Predictions of a model fitted to DFT for materials that may not exist (not first-principles results):

Formula & Symmetry & Method & Result \\
\hline
KHoP2O7·2H2O & P2_1/c, No. 14 & ML-DFT-r2SCAN & r2SCAN electronic dielectric constant 2.5 \\
TaNbGa2Sn4O12 & C2/m, No. 12 & ML-HSE06, on the structure from r²SCAN & HSE06 electronic dielectric constant 5.0 \\
Tl3BiF6 & P21/c & ML-DFT-r2SCAN & high-frequency dielectric constant 3.4 \\
Mg4CuH2O2F10 & Pna2_1, No. 33 & ML-DFT-r2SCAN & r2SCAN electronic dielectric constant 2.4 \\